Machine-learning estimates, not calculations

| Compound | Space group | Case | Functional | Result |
|---|---|---|---|---|
| m-hafnium oxide | - | complex formed by a substitutional indium impurity at the hafnium site and vanadium in an interstitial position | estimated HSE06 hybrid DFT | binding energy (energy released on pairing) for In$_\text{Hf}^{-1}$ + vanadium$_\text{i}^{+3}$ → (In$_\text{Hf}$-vanadium$_\text{i}$)$^{+2}$ 1.12 eV |
| wurtzite gallium nitride | #186 | complex formed by a substitutional carbon impurity at the nitrogen site and fluorine in an interstitial position | ML-HSE06 hybrid DFT | binding energy (energy released on pairing) for C$_\text{N}^{+1}$ + F$_\text{i}^{+1}$ → (C$_\text{N}$-F$_\text{i}$)$^{+2}$ 2.68 eV |
| 4H-SiC | P63mc | B on Si's site next to Mg on Si's site | ML-estimated HSE06 hybrid DFT | binding energy (energy released on pairing) for neutral pair from neutral constituents 0.89 eV |
| α-quartz SiO2 | P3221 | Be on Si's site next to P on Si's site | ML-HSE06 hybrid DFT | binding energy (energy released on pairing) for Fermi energy at the conduction band edge -0.74 eV |
| beta-Ga2O3 | C2/m | Ti on Ga's site next to interstitial Co | surrogate HSE06 hybrid DFT | binding energy (energy released on pairing) for neutral pair from neutral constituents 0 eV |
| wurtzite AlN | P63mc | Lu on Al's site next to interstitial Mn | surrogate HSE06 hybrid DFT | binding energy (energy released on pairing) for Lu$_\text{Al}^{0}$ + Mn$_\text{i}^{+1}$ → (Lu$_\text{Al}$-Mn$_\text{i}$)$^{+1}$ 0.35 eV |